NbNi2Pt2 (space group Pc); ML-r²SCAN; bulk modulus B 243 GPa
Co2ZrBa (space group Fm-3m); ML-r²SCAN; bulk modulus B 57 GPa